Task: estimate the ML-r2SCAN meta-GGA result for AgCTeO<sub>3</sub>F<sub>3</sub> (space group No. 148).
Answer: r2SCAN electronic dielectric constant 3.14

Task: estimate the ML-r2SCAN meta-GGA result for DyFeCu<sub>2</sub>O<sub>2</sub>S<sub>2</sub> (space group No. 99).
Answer: high-frequency dielectric constant 9.0

Q: What does ML-r2SCAN meta-GGA give for K<sub>3</sub>Sb<sub>2</sub>Te<sub>4</sub> (space group No. 14)?
A: The r2SCAN electronic dielectric constant is 7.27.

Q: What does ML-r²SCAN+U and HSE06 give for NaVS<sub>2</sub> (space group No. 166)?
A: The high-frequency dielectric constant is 6.40.

Task: estimate the ML-r2SCAN meta-GGA result for CaZrO<sub>3</sub> (space group No. 20).
Answer: r2SCAN electronic dielectric constant 4.15

Task: estimate the ML-r2SCAN meta-GGA result for Al<sub>4</sub>Zn<sub>5</sub>Cd<sub>5</sub>Se<sub>8</sub>S<sub>8</sub> (space group No. 119).
Answer: high-frequency dielectric constant 5.56

Q: What does ML-r2SCAN meta-GGA give for La<sub>3</sub>Cu<sub>2</sub>SiBiS<sub>10</sub> (space group No. 2)?
A: The r2SCAN electronic dielectric constant is 7.80.

Task: estimate the ML-HSE06 hybrid DFT result for Rb<sub>5</sub>SbO<sub>5</sub> (space group No. 5).
Answer: high-frequency dielectric constant 2.74

Q: What does ML-HSE06, on the structure from r²SCAN+U give for Cu<sub>3</sub>GeNb<sub>3</sub>O<sub>11</sub> (space group No. 167)?
A: The high-frequency dielectric constant (HSE06) is 6.25.

Q: What does ML-r2SCAN meta-GGA give for LiMoO<sub>2</sub>(AsO<sub>4</sub>) (space group No. 14)?
A: The high-frequency dielectric constant is 3.65.

Q: What does ML-HSE06 hybrid DFT give for CaTiGeBrCl<sub>7</sub> (space group No. 5)?
A: The high-frequency dielectric constant is 3.65.

Q: What does ML-r2SCAN meta-GGA give for TlPt<sub>2</sub>S<sub>3</sub> (space group No. 164)?
A: The r2SCAN electronic dielectric constant is 12.3.

Task: estimate the ML-HSE06 hybrid DFT result for FrGaH<sub>2</sub> (space group No. 62).
Answer: high-frequency dielectric constant 4.96

Q: What does ML-HSE06 hybrid DFT give for 6H-Ba<sub>4</sub>Ta<sub>2</sub>O<sub>9</sub> (space group No. 176)?
A: The high-frequency dielectric constant is 3.46.

Q: What does ML-r2SCAN meta-GGA give for Sr<sub>3</sub>AlHO<sub>4</sub> (space group No. 62)?
A: The high-frequency dielectric constant is 3.38.

Q: What does ML-r²SCAN+U and HSE06 give for KMn<sub>2</sub>(PO<sub>4</sub>)<sub>3</sub> (space group No. 148)?
A: The high-frequency dielectric constant is 3.65.

Task: estimate the ML-HSE06 hybrid DFT result for Na2SO4 (space group Fd-3m).
Answer: high-frequency dielectric constant 2.21

Q: What does ML-r²SCAN and r²SCAN+rVV10 give for ordered K<sub>0.5</sub>Na<sub>0.5</sub>S<sub>2</sub> (space group No. 122)?
A: The high-frequency dielectric constant is 3.86.

Q: What does ML-r²SCAN+U+rVV10 and HSE06 give for FrCoO<sub>2</sub> (space group No. 63)?
A: The high-frequency dielectric constant is 3.76.

Q: What does ML-r2SCAN meta-GGA give for Li<sub>2</sub>MgGeSe<sub>2</sub>S<sub>2</sub> (space group No. 5)?
A: The r2SCAN electronic dielectric constant is 4.56.

Task: estimate the ML-r2SCAN meta-GGA result for Li<sub>12</sub>Mg<sub>2</sub>Zn<sub>3</sub>CdS<sub>12</sub> (space group No. 8).
Answer: r2SCAN electronic dielectric constant 4.14

Task: estimate the ML-r2SCAN meta-GGA result for C<sub>10</sub>H<sub>9</sub>NO<sub>2</sub>Se (space group No. 2).
Answer: r2SCAN electronic dielectric constant 3.24

Q: What does ML-HSE06 hybrid DFT give for Ba<sub>4</sub>ScTiNb<sub>3</sub>O<sub>15</sub> (space group No. 156)?
A: The high-frequency dielectric constant is 4.71.

Q: What does ML-HSE06 hybrid DFT give for K2NaUTe4 (space group C2/c)?
A: The high-frequency dielectric constant is 6.45.